Approximate values from a learned model for real and hypothetical materials.

LaYCu2Bi4 (P4mm) | ML-r2SCAN+rVV10 | plasma frequency 4.83 eV
BaPd2In (P63/mmc) | ML-r2SCAN meta-GGA | plasma frequency 4.80 eV
Sc2HfGa5 (I4mm) | ML-r2SCAN meta-GGA | plasma frequency 4.26 eV
YSc2GaC (P4/mmm) | ML-r2SCAN meta-GGA | plasma energy in r2SCAN 0.89 eV
MnAl12Cu2Pt15 (I4/m) | ML-r2SCAN meta-GGA | plasma frequency 4.75 eV
Nb2PdCu (P4/mmm) | ML-r2SCAN meta-GGA | plasma frequency 6.35 eV
Sc3FeO (Pm-3m) | ML-r2SCAN meta-GGA | plasma frequency 2.65 eV
Cu2BiTeO6 (R-3) | ML-r2SCAN meta-GGA | plasma frequency 1.66 eV